The following values are all machine-learning estimates of the named functional's results, rather than calculations or measurements. Some random noise has been added.

[estimated r2SCAN] The relaxed work of separation for Ag(001) bonded to Ti2N(101) (anti-rutile structure) with Cl at 2.3 atoms per nm² in between (remark: not checked against measurements) is 0.8 J/m².
Note that the estimated HSE06 neutral-pair binding energy for the Al_i defect and La occupying one Ge site in adjacent positions in the SiGe, ordered as zinc blende (the real alloy is random) lattice is 2.8 eV.
We consider interstitial Co adjacent to Na substituting for Ga in GaAs, for which the estimated HSE06 binding energy (neutral pair relative to its separate neutral parts, positive if bound) is 1.98 eV.
Within estimated HSE06, the pair binding energy (neutral charge states, negative if unbound) for an interstitial S atom as a nearest neighbour of one Mo atom in place of a host Zn atom in zinc-blende ZnTe comes to 3.1 eV.
Estimated r2SCAN+rVV10 predicts the impurity-modified work of separation for the Ir(111)/ReB2(10-10) (rhenium diboride structure) interface with 4.6e14 atoms/cm² of H (remark: this method has passed no lab check, and failed one on pairs that react) to be 3.6 J/m2.
The interfacial segregation energy (energy at the preferred interface site, taking the semiconductor interior as zero) obtained with estimated r2SCAN for MoIr3 (relaxed from COD 1523680) on SiGe(001) with F at an interstitial site at the interface (remark: an idealized interface) is -1.1 eV.
The entry for substitutional vanadium on the Ge site and As on the Si sublattice on neighbouring sites in SiGe, ordered as zinc blende (the real alloy is random) records the estimated HSE06 binding energy (cost of moving the two defects far apart, all species neutral) as 1.6 eV.
Result for Mo at an interstitial site adjacent to an interstitial vanadium atom in GaAs, estimated HSE06 level, pairing energy (isolated neutral defects minus neutral pair, positive if bound): about 1.4 eV.
In the estimated HSE06 description of the Al2V complex in germanium after capturing a single Cr interstitial, the neutral-interstitial binding energy is 2.28 eV.
Here the segregation energy (energy change on moving the dopant from inside the semiconductor to its most stable interface site) for S occupying one Ge site located at the Ge(111)/Yb3Ge5 boundary (remark: an idealized interface) is given by estimated r2SCAN as -1.6 eV.
In this work, the binding energy (separated minus paired, all defects neutral) for the nearest-neighbour pair of the Sb_Ge substitutional defect and Cu occupying one Ge site in germanium at the estimated HSE06 level is about 1.2 eV.
The predicted relaxed separation work (lower of the values for leaving the impurity on the film or on the substrate) for the W(110)-on-V-ended V3Si(001) (A15 structure) interface carrying H at 6.9 atoms per nm² (remark: this method has passed no lab check, and failed one on pairs that react), using estimated r2SCAN+rVV10, is about 3.8 J/m2.
Going by estimated r2SCAN+rVV10, the work of separation after relaxation for a layer of Pt(111) on a substrate of rock salt-type MgO(110) with 4.6 Mn atoms per square nanometre sandwiched between them (remark: this method failed a lab check: a work of adhesion's change between two substrates) should be 2.8 J/m2.
The estimated r2SCAN+rVV10 impurity-modified work of separation for the Au(001)/scheelite-type HfGeO4(001) junction incorporating H at 6.8 atoms per nm² (remark: this method failed a lab check: a work of adhesion's change between two substrates) is 0.4 J/m².
If estimated r2SCAN is used for the Au interstitial at an interface site in the Au (fcc)/Si(001) stack (remark: an idealized interface), the resulting dopant segregation energy (positive if the dopant prefers the semiconductor interior to every interface site) is -2.2 eV.
We report the estimated HSE06 pair binding energy (neutral charge states, negative if unbound) for the Na_i defect immediately neighbouring Mn at a site normally held by Si in SiGe, ordered as zinc blende (the real alloy is random) as about 1.41 eV.
Estimated HSE06 puts the cluster binding energy (isolated neutral vacancy and dopants minus the neutral cluster) for the vacancy-centred Zn3MgV cluster in Ge at 3.57 eV.
Using estimated HSE06, we find that the binding energy (separated minus paired, all defects neutral) for the 1NN complex of one Re atom in place of a host Al atom with S substituting for As in zinc-blende AlAs is about -0.1 eV.
